Estimates, from a fitted model

Columns: ML-estimated average volume per atom [Å³]; ML-estimated bulk modulus [GPa]; ML-estimated highest phonon frequency [cm⁻¹]; ML-estimated polycrystalline shear modulus [GPa]
PbTi0.54Sn0.46O3: 13.1 110 707 52
VH2PO: 10.7 55 2139 37
YInCo: 20 82 222 42
PS3SrB2O3: 16.5 37.6 1323 21
Pr3OsO7: 14.0 136 738 69
YbBaO3: 15.6 115 608 53
Fe2Te9O12: 16.8 49.4 629 29
CuCr1.6Ti0.4Se4: 19.9 79 303 29
EuCuB5O10: 9.3 160 1321 80
Ge3H14Ru6Cl2O6: 11.7 41.3 2501 21
P21 MnI2N4O12: 14.5 23.3 1414 11
Nb4ScTe8: 26 68 280 37
BaRhTeO6: 15.0 87 712 37
YMg2Bi2Se2O4: 17.2 75 547 41
NbBrF8: 16.1 11.4 769 8
Na3BiW3O12: 13.9 64 918 29
Mo0.9W0.1O3: 13.3 47.4 1031 39
Sr2Zn7F18: 12.7 75 512 26
Cl2H13Mn2NO11V6: 10.2 58 2527 31
Zn2AsNa9C6DyO9: 15.0 44.6 1535 21
LaCa3: 42 20.4 158 10
Ba9MoP6H18O11: 16.0 28.4 2629 17
K2Ag2SnTe4: 32 19.4 197 9
CsZnF3 (cesium zinc trifluoride): 17.1 43.3 415 23